Machine-learned estimates follow: all values approximate what the named method would give, and none is a calculation or measurement. Some random noise has been added.

With exchange and correlation described by estimated r2SCAN, the film-substrate work of separation (including relaxation, with the impurity remaining on the surface where it is more stable) for Rh(111) in contact with Hf-ended SrHfO3(101) (orthorhombic perovskite structure) across an interface containing 9.0e14 atoms/cm² of S (remark: not checked against measurements) is 0.31 J/m2.
Method: estimated r2SCAN; property: bulk-to-interface segregation energy; structure: an interface between ZrGe and SiGe(001) containing a substitutional Zn atom (remark: an idealized interface); value: -1.3 eV.
With estimated HSE06, the interstitial-to-cluster binding energy for a single Hf interstitial bound to a vacancy whose nearest neighbours include four Bi in germanium (remark: all defects neutral) is about 0.93 eV.
Density functional theory with estimated HSE06 puts the neutral binding energy (referenced to the two isolated neutral defects, positive if pairing is favoured) for the 1NN complex of one Sn atom in place of a host Y atom with one vanadium atom in an interstitial position in Y2O3 (Ia-3) at 1.6 eV.
As for the O vacancy with the W_Sn substitutional defect as its nearest neighbour in SnO (remark: all defects neutral), the defect-defect binding energy with estimated HSE06 comes out at 0.6 eV.
The estimated HSE06 value of the defect-defect binding energy for the first-neighbour pair formed by Mg occupying one Si site and Na occupying one Ge site in SiGe, ordered as zinc blende (the real alloy is random) (remark: all defects neutral) is about 1.8 eV.
System: Sn(100) in contact with W5Si3-type Mo5Si3(101) across an interface containing B at 10.6 atoms per nm² (remark: this method has passed no lab check, and failed one on pairs that react); functional: estimated r2SCAN+rVV10; relaxed work of separation: 1.3 J/m2.
Using estimated HSE06, we find that the pair binding energy for a complex of one Ag atom in place of a host Al atom and an interstitial S atom at nearest-neighbour separation in rhombohedral LaAlO3 (remark: all defects neutral) is 1.01 eV.
What does estimated HSE06 give for the interstitial trapping energy of the defect in Ge (Fd-3m) made by adding interstitial O to a cluster of two Al substituted next to a vacancy (remark: all defects neutral)? 3.68 eV.
Estimated r2SCAN | the Cr_i defect where YGe meets Si(001) (remark: an idealized interface) | bulk-to-interface transfer energy (dopant energy at the best interface site minus that in the semiconductor) | about -1.1 eV
Property: binding energy (drop in energy from two distant neutral defects to one neutral pair); system: a complex of the Ca_Ge substitutional defect and the Na-on-Si substitution at nearest-neighbour separation in SiGe, ordered as zinc blende (the real alloy is random); estimated HSE06 value: 2.9 eV.
System: the Rh(111)/O-ended PtCoO2(0001) (delafossite structure) interface after the addition of 14.6 atoms/nm² of S (remark: this method has passed no lab check, and failed one on pairs that react); functional: estimated r2SCAN+rVV10; work of separation (relaxed, with the impurity staying on whichever surface gives the lower energy): 0.9 J/m².
The estimated r2SCAN data give the interfacial dopant segregation energy for an interface between TaMoN and SiGe(110) containing substitutional N (remark: an idealized interface) as about -1.90 eV.
For Ir(111) on Al-ended Ti3AlC2(0001) (312 MAX structure) with an amount of H equivalent to 2/3 ML trapped beneath the film (remark: not checked against measurements), the relaxed work of adhesion at the estimated r2SCAN level of theory is 2.6 J/m².
Estimated HSE06 | the defect in silicon made by adding an extra Mo atom between lattice sites to a vacancy whose nearest neighbours include three C | interstitial detachment energy (cost of moving the added interstitial far from the cluster, all species neutral) | 3.4 eV
Evaluating the binding energy (drop in energy from two distant neutral defects to one neutral pair) for an interstitial Pt atom as a nearest neighbour of the Se_P substitutional defect in zinc-blende GaP with estimated HSE06 gives 0.60 eV.
At the estimated HSE06 level, the pair binding energy for a defect pair in Ge with an extra Pd atom between lattice sites next to a single vanadium interstitial (remark: all defects neutral) is 1.06 eV.
The predicted pair dissociation energy (energy needed to split the neutral pair into isolated neutral defects) for a defect pair in SiC (F-43m) with interstitial Pt next to substitutional Cr on the Si site, using estimated HSE06, is 2.80 eV.
